Estimated by a model fitted to DFT

F-43m ZnTe(110) on Pnma GdAlO3(001) | ML-estimated r2SCAN+rVV10 | interface separation energy: 0.59 J m⁻²
interface between Ca(001) and TaB(111) | ML-estimated r2SCAN+rVV10 (remark: this method has passed no lab check, and failed one on pairs that react) | work of interfacial separation per unit area: 2.18 J m⁻²
Hf(10-11)/ZnSe(100) junction | ML-estimated r2SCAN+rVV10 (remark: this method failed a lab check: work of separation) | interface separation energy: 2.34 J m⁻²
Pbcn CaNb2O6(100) on P42/mnm ZnF2(100) | ML-estimated r2SCAN+rVV10 | interface separation energy: 0.66 J m⁻²
Ti3InN(100)/Li3P(0001) junction | ML-estimated r2SCAN+rVV10 (remark: this method failed a lab check: work of separation) | interface separation energy: 1.29 J m⁻²
YIr2(111)/TcP3(100) junction | ML-estimated r2SCAN+rVV10 (remark: this method failed a lab check: work of separation) | interface separation energy: 3.44 J m⁻²
Ca(111)/BaH2(100) junction | ML-estimated r2SCAN+rVV10 (remark: this method failed a lab check: work of separation) | interface separation energy: 0.72 J m⁻²
CoSi2(111)/RbTmO2(10-11) junction | ML-estimated r2SCAN+rVV10 (remark: this method failed a lab check: work of separation) | interface separation energy: 0.64 J m⁻²